# Values estimated by a neural network for real and hypothetical materials (not first-principles results)

ML-r2SCAN run on tetragonal SmNiV2 (space group P4/nmm) finished: ħω_p = 2.88 eV
ML-r2SCAN run on orthorhombic K2TeSe4 (space group Pbcn), T = 300 K finished: lattice thermal conductivity κ_pure of isotopically pure material = 0.59 W m-1 K-1
ML-HSE06 with spin-orbit coupling where it matters, over all directions run on trigonal Si6As8Se3 (space group P31m), carriers: electrons finished: effective mass of electrons = 0.36 m₀
ML-r2SCAN run on manganese monosilicide in contact with c-BN(001) finished: interface energy = 4.60 J/m2
ML-HSE06 + spin-orbit coupling run on InxAl1−xP (x = 0.6875)/In0.375Al0.4375Ga0.1875As interface on In0.875Al0.125As(001) (remark: this method failed a lab check) finished: CBM of In0.375Al0.4375Ga0.1875As relative to In0.6875Al0.3125P = -0.27 eV
ML-r2SCAN run on orthorhombic Ga4Si2Ni2Ge3Rh (space group Pnma) finished: heat of formation = -0.22 eV/atom
ML-r2SCAN run on amorphous zirconia–crystalline Ta3PdN4 interface (remark: a learned potential made the glass) finished: W_sep (unrelaxed) = 1.56 J/m2
ML-r2SCAN run on tetragonal AlVZnIr3 (space group P4/mmm), single V ↔ Ir site swap, charge: 0 finished: formation energy of a pair of neighbouring anti-site defects = 1.13 eV
ML-r2SCAN+rVV10 with HSE06 band edges run on Pmc21 InGaN2(100) [wurtzite (11-20)] on Pm-3m TlBr(110) finished: VBM of InGaN2 relative to TlBr = 0.23 eV
ML-HSE06 run on tetragonal ZnGeSb2 (space group I-42d), (110) surface plane, from the bulk band edges finished: E_vac − E_VBM = 4.74 eV
ML-r2SCAN+rVV10 run on ScAs3S6 (space group P63/mmc) finished: G = 18.1 GPa
ML-r2SCAN+rVV10 run on Y3Ge4(001) [Cmcm] on a Si3Ge(112) [P-4m2] [diamond structure (110)] substrate (remark: this method failed a lab check) finished: W_sep = 1.99 J/m2
ML-r2SCAN+rVV10 run on amorphous Ir58Bi42 oxide (remark: a learned potential made the glass) finished: Young's modulus = 62 GPa
ML-r2SCAN+rVV10 run on a-As28P13Se59 (at.%) (remark: a learned potential made the glass) finished: Young's modulus = 15.5 GPa
ML-r2SCAN run on orthorhombic LaVO4 (space group Cmcm) finished: G = 26.3 GPa
ML-r2SCAN run on Ca6CdI2Br3N3 (space group P-3c1) finished: hole effective mass mh* = 6.0 m₀
ML-HSE06 + spin-orbit coupling run on InxGa1−xAs (x = 0.25)/InxAl1−xSb (x = 0.25) interface on GaSb(001) (remark: this method failed a lab check) finished: VBM of In0.25Ga0.75As relative to In0.25Al0.75Sb = -0.11 eV
ML-r2SCAN+rVV10 run on gallium(II) sulfide monolayer on a niobium(100) electrode finished: Wad (unrelaxed) = 5.94 J/m2
ML-r2SCAN, with HSE06's ε∞ run on orthorhombic La6Gd5Lu5O24 (space group Pca21) finished: static dielectric constant = 21.0
ML-r2SCAN run on trigonal NbAg2Pb2 (space group P-3m1), (0001) surface plane finished: WF = 4.11 eV
ML-r2SCAN run on Hf dissolved in Ti at 600 K finished: free energy of grain boundary segregation = -0.14 eV
ML-r2SCAN run on tetragonal ordered Cs0.75K0.25YTe1.5S0.5 (space group I41/amd), (100) surface plane finished: E_vac − E_VBM = 4.32 eV
ML-r2SCAN+rVV10 run on iron(110)/titanium monoboride (101) (remark: this method failed a lab check) finished: W_sep = 4.34 J/m2
ML-r2SCAN+rVV10 run on Ti35Ga26Ge31As8 amorphous alloy (at.%) (remark: a learned potential made the glass) finished: Young's modulus = 98 GPa
ML-r2SCAN run on orthorhombic La2VN3 (space group Imm2), neutral Va(V) center, V-rich finished: E_f = 3.41 eV
an ML model of a learned potential run on amorphous As35Ge18Te41Se6 finished: density = 5.03 g/cm³
ML-r2SCAN run on tetragonal SrMgAg5 (space group I-4m2), (112) surface plane finished: surface formation energy = 0.81 J/m2
ML-r2SCAN run on amorphous SiO2/HfO2 interface modified by a layer of germanium oxide (remark: a learned potential made the glass; this method failed a lab check; the HfO2 is largely crystalline) finished: threshold voltage shift ΔVth = -0.060 V
ML-r2SCAN+rVV10 run on trigonal O (space group P3121) (remark: without LO-TO splitting) finished: highest-frequency Γ mode without LO–TO splitting = 1374 cm^-1
ML-r2SCAN+rVV10 run on orthorhombic Rh (space group Cmce), dilute Mn(Rh) center finished: enthalpy of solution from the pure element = -0.61 eV
ML-r2SCAN run on Na dissolved in Ag at 600 K finished: free energy of grain boundary segregation = -0.25 eV
ML-r2SCAN on a learned potential's paths run on monoclinic CuMgBeAlS4 (space group P21/c), Al vacancy migration, ion charge: 1, path: the easiest finished: migration barrier = 1.22 eV